Estimated by a model fitted to DFT

- baddeleyite-type hafnium oxide, pair made of beryllium incorporated on the hafnium sublattice and silicon incorporated on the hafnium sublattice (Be_Hf–Si_Hf): ML-estimated HSE (remark: shallow levels aren't counted) ε(0/-2) − Ev 1.62 eV